Estimates, from a fitted model

# ML-estimated maximum zone-centre phonon frequency [cm⁻¹]; ML-estimated Debye temperature Θ_D [kelvins]; ML-estimated volume per atom [Å³]
As1 Eu2 I1 is 140 181 34
Co2V2H4PbO10 is 2000 368 10.8
MnS<sub>2.49</sub>PSe<sub>0.51</sub> is 590 238 21
TiFeBi₀.₅Sm₀.₅SrO₆ [P4mm] is 760 432 12.2
LuPdP<sub>2</sub> is 380 295 17.0
Mn<sub>2</sub>GaPO<sub>6</sub> is 1100 469 11.7
KSmSIBr is 260 160 34
Fe<sub>2.64</sub>Ge<sub>0.96</sub>Sn<sub>0.04</sub>Te<sub>2</sub> is 290 219 19.0